Values estimated by a neural network for known or invented materials (not simulated directly):

Crystal; Symmetry; System; Functional; Result
CsRb4K3F8; R-3m; -; ML-DFT (r2SCAN); estimated band gap 6.4 eV
monoclinic CuGd3O6; Cm, #8; (010) surface plane; ML-r2SCAN+U; E_surf 1.3 J/m^2